Estimates, from a fitted model

# ML-estimated C44 [GPa]; ML-estimated bulk modulus [GPa]; ML-estimated enthalpy of formation [eV/atom]; ML-estimated total thermal conductivity [W/(cm K)]; ML-estimated Debye temperature θ_D [K]
Sn0.8Ge1.2CBr2O3, 8, 14.2, -1.17, 0.0133, 179
SrTlF3, 16, 39.8, -3.13, 0.0108, 215
Cs3BaLiZn3F12, 19, 39.9, -3.10, 0.0097, 263
SrFe2BrF7, 20, 39.6, -2.78, 0.0202, 279
GdV0.94Nb0.06O3, 80, 174, -3.26, 0.0488, 461
Ca2.99Mg0.01Fe1.99Al0.01Si3O12, 80, 156, -2.99, 0.075, 726
SrBr2O6, 17, 31.9, -0.82, 0.0163, 257
ZrBe12 (space group #139), 140, 124, -0.20, 0.58, 975
Zn0.05Ni0.95F2, 48, 118, -2.28, 0.078, 464
InAg, 25, 68, -0.07, 0.68, 175
Sn2Br, 14, 26.3, -0.43, 0.0159, 162
PAg, 22, 65, -0.02, 0.0142, 235
Li3SbBr6, 7.6, 15.6, -1.27, 0.00467, 162
Zn0.8482Hg0.0738Ag0.092Ni0.986 (space group #221), 80, 141, -0.21, 0.75, 348
Eu2Al4Si4W3C3, 90, 150, -0.39, 0.077, 376
PdAlAu2, 56, 164, -0.48, 0.319, 195